# Output of a DFT surrogate for materials that may not exist

compound & symmetry & functional & result \\
\hline
Al$_4$CaSrB$_4$O$_{14}$ & I4 & ML-r2SCAN and HSE06 & integrated IR intensity (strongest peak) 4455 km/mol \\
W$_3$Ir$_2$Mo$_3$TaZr$_3$ & P4mm & ML-DFT (r2SCAN) & total DOS at the Fermi energy calculated with SOC 0.473 per eV per atom \\